# Output of a DFT surrogate for known or invented materials (not first-principles results)

## (20-25)-oriented rhombohedral Sc4TlCr4GeTe11 surface (space group R-3m)
ML-DFT (r2SCAN) results
work function: 4.6 eV

## (1 1 0)-oriented tetragonal Zr10ReSb5 surface (space group I422)
ML-DFT (PBEsol) results
work function: 3.9 eV

## LaTa2N3 (space group P63/mcm), (10-10) surface
ML-DFT (r2SCAN) results
work function: 2.7 eV

## LaPt5P3 (space group Cmcm), (100) surface
ML-DFT (r2SCAN) results
work function: 4.4 eV

## PaHg3C (space group Pm-3m), (110) surface
ML-r2SCAN+rVV10 results
work function: 4.0 eV

## (1 0 0)-oriented tetragonal Tl3P4Pb9Au4 surface (space group P4_2/mnm)
ML-r2SCAN+rVV10 results
work function: 4.0 eV

## (3-2-11)-oriented trigonal Ca2Pt12Ga7 surface (space group P-3)
ML-DFT (r2SCAN) results
work function: 4.5 eV

## (0 2 1)-oriented orthorhombic IrWRe surface (space group Cmcm)
ML-DFT (r2SCAN) results
work function: 4.7 eV

## (1 0 2)-oriented tetragonal Mn2NH surface (space group I-42d)
ML-DFT (r2SCAN) results
work function: 3.9 eV

## Dy3Cu6Sn5 (space group Immm), (100) surface
ML-r2SCAN+rVV10 results
work function: 4.3 eV

## (1 1 1)-oriented cubic CaYPd2 surface (space group Fm-3m)
ML-DFT (r2SCAN) results
work function: 2.7 eV

## ScPtSi (space group Pnma), (010) surface
ML-DFT (r2SCAN) results
work function: 4.2 eV

## (1 1 2)-oriented tetragonal AgCu2Au5 surface (space group P4/mmm)
ML-DFT (r2SCAN) results
work function: 4.9 eV

## (0 0 1)-oriented triclinic Ti6Pt5Ga surface (space group P1)
ML-DFT (r2SCAN) results
work function: 4.2 eV

## (2 1 1)-oriented tetragonal Mg2Pt surface (space group I4/mcm)
ML-DFT (r2SCAN) results
work function: 3.9 eV

## AgP (space group Pnma), (101) surface
ML-RPBE results
work function: 4.4 eV

## (1 1 2)-oriented orthorhombic NbCoNiPt surface (space group Pmmm)
ML-DFT (r2SCAN) results
work function: 4.9 eV

## (0 0 1)-oriented tetragonal La2YMg5 surface (space group I4/mmm)
ML-DFT (r2SCAN) results
work function: 2.9 eV

## (0001)-oriented rhombohedral PdPt3Al4 surface (space group R3)
ML-DFT (r2SCAN) results
work function: 4.6 eV

## (0 0 1)-oriented monoclinic BaMg4CoAg3Pd3 surface (space group C2/m)
ML-DFT (PBEsol) results
work function: 2.4 eV

## (0 0 1)-oriented orthorhombic La3NiRu surface (space group Pmmn)
ML-DFT (r2SCAN) results
work function: 2.5 eV

## (1 1 -1)-oriented monoclinic Sc4V6C9 surface (space group C2/m)
ML-DFT (r2SCAN) results
work function: 3.7 eV

## MnTi2Te4 (space group P-3m1), (10-10) surface
ML-DFT (r2SCAN) results
work function: 4.9 eV

## (10-10)-oriented trigonal Ge6O2N surface (space group P-31m)
ML-DFT (r2SCAN) results
work function: 4.7 eV